Approximate values: calculated results with some random noise added.

For WS2 on Mo0.5W0.5Se2, the approximate r²SCAN+rVV10 with HSE06 band edges conduction band offset ΔEc (positive if lower in the bottom layer) is -0.33 eV.
Note on V_{O}-mediated F_{O} diffusion in α-quartz GeO2 (q=+1): highest solute-jump saddle-point energy Esp with approximate r2SCAN is 2.23 eV.
We consider substitutional Ge on the Al or In site at the In0.5Al0.5As/InP(001) heterointerface (1.43×10¹⁴ per cm²), for which the approximate HSE06 impurity segregation energy (interface minus bulk In0.5Al0.5As) is about -0.03 eV.
Turning to Sb substituting for Si in plane 2 (site 1, 4 Si neighbors) at the a-Ti0.50Si0.50/Si interface, sample 15, the approximate HSE06+SOC segregation energy relative to the bulk amounts to about -0.49 eV.
The approximate HSE06 functional places the binding energy of the complex for neutral pair from neutral constituents (isolated defects minus complex) for Cl on O's site next to interstitial O in monoclinic ZrO2 (P21/c) (remark: Cl_O–O_i(0) has rearranged away from the named sites) at about 3.01 eV.
Modelling the trigonal Co2AlSi2(11-20)/cubic GaP(110) interface (remark: this method failed a lab check: a barrier's change between two metals on one substrate) with approximate r²SCAN+rVV10 with HSE06 band edges, one finds that the Schottky barrier Φp is about 1.27 eV.
For the lowest energy found at a separation of 3.79 Å relative to the nearest-neighbor pair (charge state -1) for Ag_{Zn}–S_{O} in ZnO, the approximate r2SCAN value is 0.35 eV.
Checked the approximate r2SCAN impurity segregation energy (interface minus bulk Si0.5Ge0.5) for Mg replacing Ge or Si at the interface between Si0.5Ge0.5 and the Si(111) substrate (1.95×10¹⁴ per cm²) (remark: the alloy is an ordered stand-in) and got 0.02 eV.
Turning to La_{Hf}–N_{O} in ferroelectric orthorhombic HfO2, the approximate r2SCAN lowest energy found at a separation of 4.22 Å relative to the nearest-neighbor pair (charge state -2) amounts to -0.25 eV.
Using approximate r2SCAN, we find that the lowest energy found at a separation of 3.35 Å relative to the nearest-neighbor pair (charge state -3) for F_{O}–V_{Ge} in argutite (GeO2) (remark: F_O–v_Ge can rearrange into a lower defect) is 1.45 eV.
The approximate HSE06+SOC data give the valence band offset ΔEv (positive if lower in the second layer) for the InGaSb (In content 93.75%)/InAlSb (In content 62.5%) heterojunction on In0.875Ga0.125Sb(001) as about 0.3 eV.
The approximate HSE06 value of the highest solute-jump saddle-point energy Esp for V_{Al}-mediated Ge_{Al} diffusion in AlAs (q=-2) is about 2.04 eV.
Approximate r²SCAN+rVV10 with HSE06 band edges | PbBi2Te4 on BiTeBr (remark: this method failed a lab check: barrier for holes) | valence band offset ΔEv (positive if lower in the top layer) | -0.9 eV
